Estimates for ideal, clean interfaces

crystal	functional	remark	W_sep [J/m2]
ZrSi₂(010)/LiBr(110)	ML-r²SCAN+rVV10	this method failed a lab check: work of separation	0.72
RbSmO₂(0001)/cubic GeTe(111)	ML-r²SCAN+rVV10	-	0.44
Cu₃TaS₄(100)/BeTe(100)	ML-r²SCAN+rVV10	-	1.11
TaNi₃(001)/Pd₄S(100)	ML-r²SCAN+rVV10	-	3.97
InN(101̄0)/Ba₂ZnN₂(101)	ML-r²SCAN+rVV10	-	0.95
diamond-structured C(110)/Rh(001) interface	ML-r²SCAN+rVV10	this method failed its lab check	5.17
Pd₄Se(100)/CoGa(110)	ML-r²SCAN+rVV10	-	3.38
VP(101̄0)/Y₂BiO₂(103)	ML-r²SCAN+rVV10	-	1.15
P63mc AlN(11-20) on Ima2 Ca2Ga2O5(010)	ML-r²SCAN+rVV10	-	2.53
Pm-3m MgAg(111) on Fm-3m ScB12(111)	ML-r²SCAN+rVV10	-	2.84
TiSi(001)/YGe(010)	ML-r²SCAN+rVV10	-	2.06
Pm-3m Ti3AlC(111) on Im-3m Na(110)	ML-r²SCAN+rVV10	-	1.58
Pm-3m CoAl(110) on P4/mbm YB4(110)	ML-r²SCAN+rVV10	-	3.66
Rh(100)/Ba₂In₂O₅(100)	ML-r²SCAN+rVV10	this method failed a lab check: work of separation	2.47
Cu(110)/Ru(101̄0)	ML-r²SCAN+rVV10	-	3.77
P21/c Ba2TiO4(001) on P-3m1 BaMg2Bi2(10-11)	ML-r²SCAN+rVV10	-	0.93
Pm-3m BaSnO3(110) on Fd-3m Lu2Ti2O7(110)	ML-r²SCAN+rVV10	-	1.53
Pm-3m CoAl(100) on P6/mmm YB2(10-10)	ML-r²SCAN+rVV10	-	6.49
Ta(110)/MoGe₂(001)	ML-r²SCAN+rVV10	-	4.29
Pd₇Se₂(001)/BaO(100)	ML-r²SCAN+rVV10	this method failed a lab check: work of separation	1.22
Pt₂Si₃(0001)/hexagonal YSi₂(112̄0)	ML-r²SCAN+rVV10	-	2.41
AlInAs₂(100) [zincblende (110)]/ScTaO₄(110)	ML-r²SCAN+rVV10	-	0.9
CoSi(110)/Zn₂SnO₄(100) [spinel (110)]	ML-r²SCAN+rVV10	this method failed a lab check: work of separation	1.97
LiCoO₂(0001)/MgTiO₃(011̄2)	ML-r²SCAN+rVV10	-	1.19